Surrogate-model predictions

compound & symmetry & system & functional & remark & result \\
\hline
InGaZnO4 & P2/m & P on O's site next to Ta on Zn's site, an ordered alloy & ML-HSE06 & shallow levels aren't counted & (+6/+4) charge transition level above the VBM 0.72 eV \\
monoclinic HfO2 & P21/c & W on Hf's site next to interstitial Be & surrogate HSE06 & shallow levels aren't counted & (-1/-2) charge transition level above the VBM 5.23 eV \\
α-quartz SiO$_{2}$ & P3$_{2}$21, no. 154 & Be$_{Si}$–K$_{i}$ center & ML-estimated HSE06 & - & binding energy E$_{b}$ for (Be$_{Si}$-K$_{i}$)′ from Be$_{Si}$′′ + K$_{i}^{•}$ (energy cost of separating the pair) 2.84 eV \\
4H-SiC & P6$_{3}$mc, no. 186 & N$_{C}$–Te$_{Si}$ center & estimated HSE06 & shallow levels aren't counted & (+2/+1) charge transition level above the VBM 1.11 eV \\
diamond cubic Si & - & Cu$_{i}$–Li$_{i}$ center & ML-estimated HSE06 & shallow levels aren't counted & (+1/0) charge transition level above the VBM 0.93 eV \\
α-Al$_{2}$O$_{3}$ & R$\bar{3}$c, no. 167 & Cl$_{O}$–Na$_{Al}$ center & surrogate HSE06 & shallow levels aren't counted & (+2/+1) charge transition level above the VBM 0.34 eV \\
ZrO2 & P42/nmc & Co migration by the interstitial mechanism, tetragonal, charge +2 & estimated r²SCAN & - & migration barrier 2.27 eV \\
wurtzite AlN & P63mc & B on Al's site next to I on N's site & ML-estimated HSE06 & - & binding energy E$_{b}$ for (B$_{Al}$-I$_{N}$)$^{×}$ from B$_{Al}^{×}$ + I$_{N}^{×}$ (energy cost of separating the pair) 1.67 eV \\
zinc-blende GaP & F$\bar{4}$3m, no. 216 & Y$_{Ga}$–H$_{i}$ center & estimated HSE06 & - & binding energy E$_{b}$ for (Y$_{Ga}$-H$_{i}$)′ from Y$_{Ga}^{×}$ + H$_{i}$′ (energy cost of separating the pair) 0.37 eV \\
zinc-blende ZnSe & - & Fe$_{Zn}$–N$_{Se}$ center & surrogate HSE06 & shallow levels aren't counted & (0/-1) charge transition level above the VBM 0.84 eV \\
bixbyite In2O3 & Ia-3 & Al on In's site next to S on O's site & ML-predicted HSE06 & shallow levels aren't counted & (+6/+4) charge transition level below the CBM 1.91 eV \\
wurtzite GaN & P6$_{3}$mc, no. 186 & O$_{N}$–Cu$_{i}$ center & ML-estimated HSE06 & - & binding energy E$_{b}$ for (O$_{N}$-Cu$_{i}$)$^{••}$ from O$_{N}^{•}$ + Cu$_{i}^{•}$ (energy cost of separating the pair) -0.47 eV \\